Estimates, from a fitted model

compound | ML-estimated room-temperature thermal conductivity [W/(cm K)]
Cr2.85Yb0.15Si2 0.0487
Fm-3m Rh7Si 0.491
Li6Cu3SiGe4 0.382
Zr3P2PdSe9S3 0.0221
CeCaO3 0.0451
Ca1.004Mg0.8838Ba0.0982Fe0.011Mn0.003C2O6 0.0458
Mn0.088Ca0.022Fe2.865O4 0.071
Ni4HfP2 0.093
FeGa4 0.126
LiCr4AlS8 0.0271
aluminum monotelluride (AlTe) 0.079
I4/mmm Cu(NiSe)2 0.118
chalcopyrite BeGeAs2 0.362
Al0.9Ga0.1P 0.245
Al2Te2.3O0.7 0.0184
Rb7Pt2F15 0.0085
HoCoSb 0.0207
BaGa2SiSe6 0.0065
KNdCl4 0.0109
F-43m TiNiTe 0.0390
SrFBaBiO3 0.0114
IrGe3 0.090
Mn2.4Ca0.6H4C4P2O10 0.0216
GdSbS2O 0.0184
Pna2_1 Mg0.7Ba0.3SiP2Y0.02O0.03 0.0460
As2B 0.378
Ag2Al0.98Sc0.02InF8 0.0135
HgCd4S5 0.0247
Pnma Fe1.96Mg0.04SiO4 0.0291
Ga8Sb2S15 0.0132
Cd0.92Zn0.08Te 0.0284
Ti4Zn2Ni 0.107